- Ir$_3$VZn$_2$ (P4/mmm, tetragonal): ML-DFT-r2SCAN ħω_p 4.31 eV
- LiOsO$_3$ (Pnma, orthorhombic): ML-r2SCAN and HSE06 optical permittivity ε$_{opt}$ 9.9